- cubic Mn2LiTe4 (Fd-3m): ML-r2SCAN+rVV10 vibrational Helmholtz free energy at 298 K -44 meV atom⁻¹
- hexagonal cobalt(II) telluride (P6_3/mmc): ML-r2SCAN vibrational Helmholtz free energy at 298 K -37 meV atom⁻¹
- triclinic PbCdPaRbK2F12 (P-1): ML-r2SCAN vibrational Helmholtz free energy at 298 K -17 meV atom⁻¹
- orthorhombic Zn30GeFeO32 (Pmmm): ML-r2SCAN+U vibrational Helmholtz free energy at 298 K 24 meV atom⁻¹
- tetragonal Sn2Co2WHf (P-4m2): ML-r2SCAN vibrational Helmholtz free energy at 298 K -15 meV atom⁻¹
- orthorhombic RhLi3H4 (Cmcm): ML-r2SCAN vibrational Helmholtz free energy at 298 K 108 meV atom⁻¹
- monoclinic CdYF5 (C2/c): ML-r2SCAN+U vibrational Helmholtz free energy at 298 K 1 meV atom⁻¹
- hexagonal Ta2TiN3 (P6_3/mmc): ML-r2SCAN vibrational Helmholtz free energy at 298 K 46 meV atom⁻¹
- rhombohedral ZnMgSiO4 (R-3): ML-r2SCAN vibrational Helmholtz free energy at 298 K 61 meV atom⁻¹
- cubic thulium dihydride (Fm-3m): ML-r2SCAN vibrational Helmholtz free energy at 298 K 117 meV atom⁻¹
- tetragonal CuSr4O5 (I-4): ML-r2SCAN vibrational Helmholtz free energy at 298 K 5 meV atom⁻¹
- monoclinic SmLiSe2 (P2_1/m): ML-r2SCAN+rVV10 vibrational Helmholtz free energy at 298 K -29 meV atom⁻¹
- monoclinic InMn2Nd6KS14 (P2_1/c): ML-r2SCAN vibrational Helmholtz free energy at 298 K -18 meV atom⁻¹
- rhombohedral Ca6ScGaB6O18 (R-3): ML-r2SCAN vibrational Helmholtz free energy at 298 K 71 meV atom⁻¹
- LiAsO3 (R3c): ML-r2SCAN vibrational Helmholtz free energy at 298 K 65 meV atom⁻¹
- orthorhombic RhSc2La (Pnma): ML-r2SCAN vibrational Helmholtz free energy at 298 K -44 meV atom⁻¹